Output of a DFT surrogate.

[ML-r2SCAN+rVV10] Pnma Pt2Ge3(001) covered by P-3m1 Ni2In3(01-11) (remark: this method failed a lab check): work of separation = 1.92 J/m²
[ML-HSE06] AgGeLa3S7 (P63, hexagonal), Ag(La) center (remark: further charges may be stable): transition level above valence band (0/-1) = 0.46 eV
[ML-r2SCAN+rVV10] InFCl3 (P1): predicted band gap = 2.84 eV
[ML-r2SCAN+rVV10 with HSE06 band edges] P63mc CdS(11-20) covered by Cc Ga2Se3(010): valence offset (film less substrate) = 0.76 eV
[ML-r²SCAN] N2NaP(110) surface (I-42d, tetragonal): ionization potential = 5.48 eV
[ML-r2SCAN+U] Co3MnNi4Se24Te4 (P42nm, tetragonal): bulk modulus = 47.5 GPa
[ML-HSE06] C5H11KO8Pb (P21, monoclinic): predicted band gap = 5.59 eV
[ML-r²SCAN] FLuO3Th (R-3m, rhombohedral): formation energy = -3.92 eV per atom
[ML-r2SCAN+rVV10] GeRb2Se2(011) surface (Immm, orthorhombic), from the bulk band edges: ionization potential = 3.36 eV
[ML-r2SCAN+rVV10] P6222 NbGe2(10-11) covered by Pm-3m RuAl(100) (remark: this method failed a lab check): work of separation = 5.11 J/m²
[ML-r2SCAN+rVV10] ordered CaSe0.75S0.25 (P4/mmm, tetragonal), at 300 K: isotopically pure lattice thermal conductivity = 13.5 W/(m K)
[ML-r2SCAN+rVV10 with HSE06 band edges] Mo(110)/ZnO(10−10) (wurtzite type) interface: electron barrier = -0.16 eV
[ML-r²SCAN] Ru3Co on amorphous ZrO2 (remark: a learned potential made the glass; this method failed a lab check): effective work function = 4.50 eV
[ML-r2SCAN+rVV10] thallium bismuth selenide (P-3m1, trigonal): mean electron effective mass = 0.168 electron masses
[ML-r2SCAN+rVV10 with HSE06 band edges] Pt(001) on ZnWO4(010) (wolframite structure): electron barrier = 1.19 eV
[ML-r²SCAN] Hf2O5Pb (P21/c, monoclinic), at 300 K: isotopically pure lattice thermal conductivity = 2.09 W/(m K)
[ML-r²SCAN] Ca8Co3Y8Zn21(331) surface (F-43m, cubic): work function = 3.10 eV
[ML-r²SCAN] Cu2InRu (Cmce, orthorhombic): bulk modulus = 157 GPa
[ML-r²SCAN] AsO3Sr (P21/c, monoclinic): mean electron effective mass = 1.75 electron masses
[ML-r2SCAN+rVV10] P42/n Nb3Si(100) on P63mc BeO(10-10) (remark: this method failed a lab check): work of separation = 1.30 J/m²
[ML-r²SCAN] CaInPdSn2 (P4mm, tetragonal): plasma frequency = 4.74 eV
[ML-r²SCAN] AgPdSbZr (F-43m, cubic): formation energy = -0.38 eV per atom
[ML-r²SCAN] TiPd on amorphous ZrO2 with 7 O/nm² between them (remark: a learned potential made the glass): unrelaxed work of separation = 4.13 J/m²
[ML-r2SCAN with HSE06 band edges] Ba2NF (I41/amd), F vacancy (remark: further charges may be stable): transition level above valence band (+1/0) = 0.87 eV